Neural-network predictions for possibly hypothetical materials (not simulated directly)

crystal & method & shortest interatomic distance across the interface [angstrom] \\
\hline
cubic Ge(100) on top of orthorhombic La4O4Se3(010) & ML-r²SCAN+rVV10 & 1.93 \\
trigonal Mg3Nb6O11(11-20) on top of orthorhombic FeSe2(101) & ML-r²SCAN+rVV10 & 2.27 \\
P213 PdGa(100) on Pm-3m ScPt3(111) & ML-r²SCAN+rVV10 & 2.55 \\
L12 VIr3(110) on top of cubic Y2Ti2O7(110) & ML-r²SCAN+rVV10 & 1.83 \\
hexagonal Zr(10-10) on top of rhombohedral La4Ti3O12(0001) & ML-r²SCAN+rVV10 & 2.11 \\
rock-salt PaN(100) on top of tetragonal K2UO4(001) & ML-r²SCAN+rVV10 & 2.26 \\
WC-type MoP(10-11) on top of rhombohedral Y2C(0001) & ML-r²SCAN+rVV10 & 2.77 \\
TiO2(112) (I4_1/amd) on top of orthorhombic Si2CN4(100) & ML-r²SCAN+rVV10 & 1.64 \\
TiSi2-type RuAl2(111) on top of rhombohedral B(01-12) & ML-r²SCAN+rVV10 & 2.05 \\
hexagonal TaS2(0001) on top of α-AlAsO4(0001) & ML-r²SCAN+rVV10 & 2.46 \\
rhombohedral KBrO3(11-20) on top of hexagonal ScB2(10-11), fit 4 & ML-r²SCAN+rVV10 & 1.44 \\
Pm-3m ScPt3(111) on I4/mmm Sr4As2O(101) & ML-r²SCAN+rVV10 & 2.50 \\